## cubic TiMn₆Ga₆ (space group F4̄3m, #216)
ML-r²SCAN results
ρλ: 31.4 ×10⁻¹⁶ Ω m²

## tetragonal La₂SnAl₄Ge₃ (space group P4̄m2, #115)
ML-r²SCAN results
ρλ: 13.9 ×10⁻¹⁶ Ω m²

## tetragonal Ta₅Ge₃ (space group I4/mcm, #140)
ML-r²SCAN results
ρλ: 21.7 ×10⁻¹⁶ Ω m²

## triclinic Pt₁₃Sn₂ (space group P1̄, #2)
ML-r²SCAN results
ρλ: 11.0 ×10⁻¹⁶ Ω m²

## Sc2Cr3As6IrRh6 (space group I4/m)
ML-r²SCAN results
ρλ: 32.2 ×10⁻¹⁶ Ω m²

## Mn6Fe3Ge5N10 (space group P-43n)
ML-r²SCAN results
ρλ: 57.8 ×10⁻¹⁶ Ω m²

## monoclinic Sc₆SnBi₅ (space group C2/m, #12)
ML-r²SCAN+rVV10 results
ρλ: 35.0 ×10⁻¹⁶ Ω m²

## MgPt2Rh3Sb2 (space group P3m1)
ML-r²SCAN results
ρλ: 15.2 ×10⁻¹⁶ Ω m²

## tetragonal MgZr₅ZnNiIr₂ (space group P4/mmm, #123)
ML-r²SCAN results
ρλ: 21.3 ×10⁻¹⁶ Ω m²

## tetragonal TmCu₂Ge₂ (space group I4/mmm, #139)
ML-r²SCAN results
ρλ: 18.6 ×10⁻¹⁶ Ω m²

## ScMgCu4Ag2 (space group P4/mmm)
ML-r²SCAN results
ρλ: 11.0 ×10⁻¹⁶ Ω m²

## tetragonal Mg₆Al₂IrPt₆ (space group I4/mmm, #139)
ML-r²SCAN results
ρλ: 15.0 ×10⁻¹⁶ Ω m²

## tetragonal Pd₂FeGa (space group P4/mmm, #123)
ML-r²SCAN results
ρλ: 14.8 ×10⁻¹⁶ Ω m²

## orthorhombic TaV₆Li (space group Amm2, #38)
ML-r²SCAN results
ρλ: 13.2 ×10⁻¹⁶ Ω m²

## CaIrGa (space group P4/nmm)
ML-r²SCAN+rVV10 results
ρλ: 66 ×10⁻¹⁶ Ω m²

## cubic NdPt₄Zr (space group F4̄3m, #216)
ML-r²SCAN results
ρλ: 16.1 ×10⁻¹⁶ Ω m²

## trigonal Nb₂Au₂C (space group P3̄m1, #164)
ML-r²SCAN results
ρλ: 13.4 ×10⁻¹⁶ Ω m²

## monoclinic FeCu₇Pd₆Pt₄ (space group C2/m, #12)
ML-r²SCAN results
ρλ: 15.1 ×10⁻¹⁶ Ω m²

## Sn9Ga2Si (space group P4/mmm)
ML-r²SCAN results
ρλ: 10.3 ×10⁻¹⁶ Ω m²

## cubic FePd₇Be₈ (space group Fd3̄m, #227)
ML-r²SCAN results
ρλ: 15.1 ×10⁻¹⁶ Ω m²

## Mg₂Ni₃Si Laves phase
ML-r²SCAN results
ρλ: 16.4 ×10⁻¹⁶ Ω m²

## monoclinic Se₃PdFe (space group C2/m, #12)
ML-r²SCAN results
ρλ: 36.6 ×10⁻¹⁶ Ω m²

## monoclinic Mn₂Fe₂Co₂Pd₉ (space group Cc, #9)
ML-r²SCAN results
ρλ: 17.1 ×10⁻¹⁶ Ω m²

## tetragonal FeF₁₂ (space group I4/mmm, #139)
ML-r²SCAN results
ρλ: 59.1 ×10⁻¹⁶ Ω m²